formula & symmetry & case & functional & remark & result \\
\hline
CaRhTl & No. 62 & - & ML-r2SCAN meta-GGA & - & mean linear thermal expansion at 300 K 15 ppm/K \\
V$_3$Rh/Si(110) Schottky contact, with O segregation & - & - & ML-r2SCAN with HSE06 band edges & this method failed a lab check & electron barrier 0.5 eV \\
IrAsS & Pca21 & (100) surface & ML-r2SCAN meta-GGA & - & surface energy 1.5 J/m2 \\
ordered ScZr$_{0.5}$Hf$_{0.5}$P$_2$ & No. 10 & - & ML-r2SCAN meta-GGA & - & bulk modulus 123 GPa \\